Estimated by a model fitted to DFT

1. Si3Ge(112) (P-4m2) [diamond structure (110)] grown on rubidium sulfide (110) (Fm-3m): ML-estimated r2SCAN+rVV10 work of separation (WoS) 0.94 J m⁻²
2. thallium indium diselenide (100) (I4/mcm) grown on La3TaO7(110) (Cmcm): ML-estimated r2SCAN+rVV10 work of separation (WoS) 0.57 J m⁻²